LaZrTaC3 (space group P21/m)
functional: ML-r²SCAN
mean imaginary part of the interband dielectric function from 800 to 2500 nm: 25

Ca3S2Se10TeZn10 (space group P-1), at 300 kelvin
functional: ML-r2SCAN+rVV10
frequency at 90% cumulative lattice thermal conductivity: 96 cm-1